Machine-learning estimates, not calculations

estimated DFT-HSE06 gives a pair made of W replacing Hf and a Li interstitial in baddeleyite-type hafnium oxide an association energy (energy released on pairing) for EF = Ev + Eg/2 of -0.05 eV.
ML-DFT-HSE06 predicts that a pair made of Ti replacing Mo and Zr replacing Mo in molybdenite (molybdenum disulfide) (P6₃/mmc, #194) (remark: shallow levels aren't counted) has a (2-/3-) charge transition level above the VBM of 1.04 eV.
ML-DFT-HSE06 gives a pair made of P replacing O and a K interstitial in baddeleyite (zirconia) (remark: shallow levels aren't counted) a (4+/2+) charge transition level above the VBM of 2.33 eV.
estimated DFT-HSE06 predicts that a pair made of Re replacing Ga and Sn replacing In in CuAu-I ordered In₀.₅Ga₀.₅As (an ordered alloy) has an association energy (energy released on pairing) for neutral defects of 0.03 eV.